ML estimates for possibly hypothetical materials.

MnRu/ZrO2 interface
functional: ML-r2SCAN
remark: a learned potential made the glass; this method failed a lab check
effective gate work function φm,eff: 4.4 eV

ZnxCd1−xSe (x = 0.3125)–InxGa1−xAs (x = 0.625) heterointerface (substrate: InP(001))
functional: ML-HSE06 + SOC
remark: this method failed a lab check
band offset VBM(Zn0.3125Cd0.6875Se) − VBM(In0.625Ga0.375As): -0.8 eV

Ag2BeGeS4 (Pmn21, orthorhombic), migration of the Ag vacancy, ion charge: 1, path: the easiest
functional: ML-r²SCAN on a learned potential's paths
migration energy barrier: 0.5 eV

bilayer PbBi2Te4
functional: ML-r²SCAN+rVV10
remark: this method failed a lab check
work of adhesion (Wad): 0.31 J/m2